These calculated values have been blurred a little, so none is exact

Task: estimate the approximate HSE06 result for an Y_Hf substitution paired with substitutional Zr on the Hf sublattice in monoclinic HfO2.
Answer: pair binding energy (Y_Hf(-1) + Zr_Hf(0) → Y_Hf–Zr_Hf(-1)) -0.52 eV

Task: estimate the approximate HSE06 result for substitutional lithium on the gallium sublattice paired with nitrogen in place of one oxygen atom in beta-Ga2O3 (space group C2/m).
Answer: E_B (neutral) 0.92 eV